Estimated by a model fitted to DFT

diamond cubic Si in Fd-3m, F on Si's site next to interstitial C; ML-predicted HSE06; pair binding energy for F_Si• + C_i× ⇌ (F_Si-C_i)• (isolated defects minus complex) 3.3 eV
β-silicon nitride, complex of C substituting for N and Y substituting for Si; ML-estimated HSE06; pair binding energy for C_N• + Y_Si• + h⁺ ⇌ (C_N-Y_Si)••• (isolated defects minus complex) 1.35 eV
monoclinic ZrO2 in P21/c, vacancy of O next to interstitial Fe; estimated HSE06; pair binding energy for V_O•• + Fe_i•• ⇌ (V_O-Fe_i)•••• (isolated defects minus complex) -0.21 eV
alpha-quartz SiO2 in P3221, Zn on Si's site next to interstitial F; ML-estimated HSE06; pair binding energy for Zn_Si× + F_i• ⇌ (Zn_Si-F_i)• (isolated defects minus complex) 1.2 eV